Rough figures, taken from calculations and perturbed at random

Within approximate HSE06, a nearest-neighbor pair of Cl on the O site and C substituting for O in α-Al2O3 (remark: C_O–Cl_O(+4) may not be converged; the host may rearrange around C_O–Cl_O(+3); the host may rearrange around C_O–Cl_O(+4)) is found to have a ε(+4/+3) above the valence band maximum of 1.46 eV.
The Si-on-Ga substitution in the first coordination shell of a single Ga vacancy in beta-Ga2O3 (C2/m) was studied in approximate HSE06 (remark: Si_Ga–v_Ga can rearrange into a lower defect; v_Ga can rearrange into a lower defect), where its reaction energy gain for Si_Ga(+1) + v_Ga(-3) → Si_Ga–v_Ga(-2) equals 0.76 eV.
Within approximate HSE06, substitutional C on the N site in the first coordination shell of the N_O substitutional defect in orthorhombic Si2N2O is found to have a binding energy (positive if they attract) (C_N(-1) + N_O(-1) → C_N–N_O(-2)) of -0.65 eV.
Within approximate HSE06, N on Te's site next to N on Te's site in ZnTe (F-43m) is found to have a binding energy (positive if they attract) (N_Te(-1) + N_Te(-1) → N_Te–N_Te(-2)) of -0.82 eV.
Within approximate HSE06, the nearest-neighbour pair of interstitial H and Ge on the Y sublattice in cubic Y2O3 (Ia-3) is found to have an energy gain upon Ge_Y(+1) + H_i(+1) → Ge_Y–H_i(+2) of 0.16 eV.
Within approximate HSE06, the Sc_Hf substitutional defect in the first coordination shell of Al on the Hf sublattice in HfZrO4 (Pc) (an ordered alloy) (remark: the host may rearrange around Al_Hf–Sc_Hf(0)) is found to have an energy of the 0/-2 transition above the valence band top of 1.51 eV.
Within approximate HSE06, the N-on-O substitution and an interstitial F atom on neighbouring sites in monoclinic HfO2 (remark: N_O–F_i(+3) can rearrange into a lower defect; the host may rearrange around N_O–F_i(+3); N_O–F_i(+2) can rearrange into a lower defect; the host may rearrange around N_O–F_i(+2); N_O–F_i can rearrange into a lower defect) is found to have a depth of the +3/+2 level below the CBM of 4.16 eV.
Within approximate r2SCAN, diffusing Ni interstitials, q = +2 in hexagonal La2O3 (unpaired electrons: 2) (remark: The lowest form's or the saddle's largest moves, in the smaller cell and then in HSE06, add up to over 0.8 Å, so HSE06's value is less sure) is found to have an energy barrier for diffusion (excluding formation) (within the (0 0 1) plane) of 1.38 eV.
Within approximate HSE06, a single Al atom replacing Ga next to the Ga vacancy in wurtzite GaN (P63mc) is found to have a position of the 0/-1 level above the VBM of 1.67 eV.
Within approximate HSE06, Al on Ge's site next to N on O's site in quartz-type GeO2 is found to have an equilibrium binding energy at mid-gap of -0.13 eV.
The In_Ga-Zn_Ga complex in zinc-blende GaAs was studied in approximate HSE06, where its binding energy (positive if they attract) (In_Ga(0) + Zn_Ga(-1) → In_Ga–Zn_Ga(-1)) equals -0.26 eV.
A single N vacancy with a single Sc atom replacing Al as its nearest neighbour in wurtzite AlN was studied in approximate HSE06, where its thermodynamic +2/+1 level above the valence band equals 0.79 eV.
Within approximate HSE06, oxygen in place of one phosphorus atom beside magnesium substituting for gallium in zinc-blende GaP is found to have an energy of the 0/-1 transition above the valence band top of 1.71 eV.
Within approximate HSE06, the N_O-V_O complex in wurtzite ZnO is found to have a ε(+1/-1) above the valence band maximum of 1.59 eV.
Within approximate HSE06, one Be atom in place of a host Si atom next to Be substituting for Si in 4H-SiC (P63mc) (remark: Be_Si–Be_Si can rearrange into a lower defect) is found to have a binding energy for Be_Si(-1) + Be_Si(0) → Be_Si–Be_Si(-1) of 0.63 eV.
Nitrogen at an oxygen site next to silicon in place of one zirconium atom in baddeleyite (ZrO2) was studied in approximate HSE06, where its +2/-1 thermodynamic level below the CBM equals 3.06 eV.